ML estimates for real and hypothetical materials (not calculations):

Task: estimate the ML-r2SCAN+rVV10 result for C5H7N3O2Te in P21/c.
Answer: density of states effective mass of holes 4.9 m₀

Task: estimate the ML-r2SCAN+U result for GaTiI4 in C2/m.
Answer: density of states effective mass of holes 1.02 m₀

Task: estimate the ML-r2SCAN+rVV10 result for Ba$_2$Mn$_3$S$_4$ in Ibam, #72.
Answer: density of states effective mass of holes 5.0 m₀

Q: What does ML-r²SCAN give for CsTlMo$_2$O$_8$ in P$\bar{3}$m1, #164?
A: The density of states effective mass of holes is 12.4 m₀.

Q: What does ML-r2SCAN+rVV10 give for Zn$_2$TeBr$_3$ in P2$_1$/c, #14?
A: The density of states effective mass of holes is 3.85 m₀.

Q: What does ML-r2SCAN+U+rVV10 give for Ce$_{14}$H$_{28}$CoK$_2$O$_{20}$ in P$\bar{1}$, #2?
A: The density of states effective mass of holes is 19.6 m₀.

Task: estimate the ML-r²SCAN result for K$_2$Rb$_3$IO$_6$ in C2/m, #12.
Answer: density of states effective mass of holes 16.4 m₀

Task: estimate the ML-r²SCAN result for Li$_4$BeNi$_3$Bi$_4$F$_{24}$ in P$\bar{1}$, #2.
Answer: density of states effective mass of holes 11.6 m₀

Q: What does ML-r2SCAN+rVV10 give for Y4OsCl4 in P-3?
A: The density of states effective mass of holes is 6.2 m₀.

Task: estimate the ML-r²SCAN result for BaSbF$_5$ in Pbcm, #57.
Answer: density of states effective mass of holes 6.8 m₀

Q: What does ML-r2SCAN+rVV10 give for LaHfSbO6 in P21/c?
A: The density of states effective mass of holes is 9.0 m₀.

Task: estimate the ML-r2SCAN+U result for KNaGdTmP$_2$O$_9$ in P$\bar{1}$, #2.
Answer: density of states effective mass of holes 9.0 m₀

Task: estimate the ML-r2SCAN+U result for Sr$_6$Mn$_{10}$Mo$_3$O$_{30}$ in Pm, #6.
Answer: density of states effective mass of holes 5.2 m₀

Q: What does ML-r2SCAN+rVV10 give for C$_{15}$H$_{15}$TeN$_4$O$_4$ in P$\bar{1}$, #2?
A: The density of states effective mass of holes is 8.6 m₀.

Task: estimate the ML-r2SCAN+rVV10 result for Fr$_2$MnGeCl$_6$ in Cmce, #64.
Answer: density of states effective mass of holes 2.31 m₀

Task: estimate the ML-r2SCAN+rVV10 result for K$_4$CuAgSb$_2$ in C2/m, #12.
Answer: density of states effective mass of holes 3.44 m₀

Task: estimate the ML-r²SCAN result for K2SrCdF6 in P21/c.
Answer: density of states effective mass of holes 14.0 m₀

Task: estimate the ML-r2SCAN+U result for TaCu$_3$O$_6$ in R3, #146.
Answer: density of states effective mass of holes 6.5 m₀

Q: What does ML-r²SCAN give for arsenic(V) oxide in Cmcm, #63?
A: The density of states effective mass of holes is 5.3 m₀.

Q: What does ML-r2SCAN+U give for GaSnF$_7$ in R$\bar{3}$, #148?
A: The density of states effective mass of holes is 19.4 m₀.

Task: estimate the ML-r²SCAN result for Na$_9$Li$_8$Ag$_3$I$_4$O$_{24}$ in C2/m, #12.
Answer: density of states effective mass of holes 9.3 m₀

Task: estimate the ML-r²SCAN result for LiZrRuSb in F$\bar{4}$3m, #216.
Answer: density of states effective mass of holes 2.75 m₀

Q: What does ML-r²SCAN give for W$_2$O$_3$(SbO$_4$)$_2$ in P2$_1$/m, #11?
A: The density of states effective mass of holes is 6.9 m₀.

Q: What does ML-r2SCAN+rVV10 give for C15H13N3O2S in P-1?
A: The density of states effective mass of holes is 8.5 m₀.